formula; space group; case; method; remark; result
YNi3Cu2; P6/mmm; -; ML-DFT (r2SCAN); -; ε2 at 2 eV excluding the intraband (Drude) term 19
Cd2Si3Se8; P-4; evaluated at temperature T = 300 K; ML-r²SCAN+rVV10; -; wavenumber below which vibrational modes carry 50% of the heat current 26 cm^-1
Y3Al5Zn4Cu2Au4; P2/m; -; ML-DFT (r2SCAN); -; C_abs/V of a small sphere in water (400–700 nm) 17 μm²/μm³
Ca3Fe4Ga2; C2/m; -; ML-DFT (r2SCAN); -; real permittivity ε′ at 633 nm -2
CrCo2Si4PO14; C2; -; ML-r²SCAN+U and HSE06; -; electronic part of the polarisability (αel) 26 Å³ per formula unit
In3AsSe2S; Pmn21; -; ML-r²SCAN+rVV10 and r²SCAN; -; max. longitudinal piezo voltage constant g 77 mV m/N
NaMnTe2; P-3m1; -; ML-DFT (r2SCAN); -; current spin polarization 100 %
Cu6MgGe; Pmm2; -; ML-r²SCAN+rVV10; -; V/N 13 Å^3/atom
Cs4UO2(PO4)2; P21/m; -; ML-r²SCAN shifted to the HSE06 gap; -; direct absorption edge (α = 1 μm⁻¹) 4.4 eV
SmTaO4; P2/c; evaluated at temperature T = 300 K; ML-DFT (r2SCAN); -; lattice thermal conductivity along the c axis 9 W/m-K
Ba2BiIrO6; R-3; -; ML-PBEsol+U; -; refr. index 3.6
ZrZn2; P63/mmc; -; ML-DFT (r2SCAN); -; DOS(EF) 0.32 per eV per atom
HfCoSiH; P4/nmm; -; ML-DFT (r2SCAN); -; B/G 1.6
Dy3MgCeS7; Cm; -; ML-DFT (PBEsol); 4f moments left out; magnetization M 0.05 μB/atom
Ca6SnO8; Fm-3m; -; ML-PBEsol+U; -; ε_ion 8
Ca2MnO3; Cc; -; ML-r²SCAN+U shifted to the HSE06 gap; -; ideal PCE at 0.5 μm absorber thickness (direct transitions only) 1 %